Machine-learning estimates for known or invented materials.

compound; space group; theory; result
CaLaZn2; Fm-3m; ML-r²SCAN; universal elastic anisotropy index 0.3
C4Ca8Cl2GeO2; C2; ML-HSE; reflectivity below the band gap 0.16